Learned estimates of DFT results (not first-principles results).

ML-r2SCAN predicts that the (112) surface of AuRuY2C in Pmmm has a work function of 3.35 eV.
ML-r2SCAN gives Cu8FeAcSi2Te2Se2 in R3m a predicted band gap of 0.00 eV.
ML-r2SCAN gives crystalline Al3WC4/ZrO2, interfacial oxygen 4.5 nm⁻² (remark: a learned potential made the glass; this method failed a lab check) an effective work function of 3.76 eV.
ML-r2SCAN, without spin-orbit coupling, averaged at 300 K, over all directions predicts that Ag2Zr2BaGeS9 in R-3 has a mean hole mass of 2.03 mₑ.
ML-r2SCAN with HSE06 band edges predicts that an O self-interstitial (O_i) in TaTiSbO6 in Pna2_1 (in the growth regime where the defect forms most readily) (remark: further charges may be stable) has a formation energy with Fermi level in mid gap of 2.18 eV.
ML-r2SCAN with HSE06's shift gives (SiO2)0.907(P2O5)0.055(Al2O3)0.038 glass (remark: a learned potential made the glass; this method failed a lab check) a predicted Tauc gap of 7.69 eV.
ML-r2SCAN gives CsKAl2As8 in Pmm2 a shear modulus of 15.9 GPa.
ML-HSE06 gives Al2MgAs2Se in Imm2 an electronic permittivity of 6.64.